At the ML-DFT-PBEsol level, the (101) facet of Ba15SrCa4 (P4/mmm, no. 123) shows an E_vac − E_F of 2.49 eV. According to ML-DFT (r2SCAN), the (101) facet of Ta4WIr (P4/mmm, no. 123) has an E_vac − E_F of 3.90 eV.